ML estimates (not simulated directly):

ML-HSE06 on a learned potential's paths run on Ba4ZrMnMo2O12 (#2), Ba vacancy migration, ion charge: 2, path: the easiest finished: migration barrier Em = 3.28 eV
ML-DD-RSH-CAM run on TlBiO2 (#15), Tl vacancy defect (VTl) (remark: further charges may be stable) finished: ε(+/0) − Ev = 0.42 eV
ML-DFT-r2SCAN run on KAl7In7GaAs18 (#3) finished: CBM effective mass = 0.174 mₑ
ML-r2SCAN+rVV10 run on Sr3CrO6 (#59) finished: G = 28.5 GPa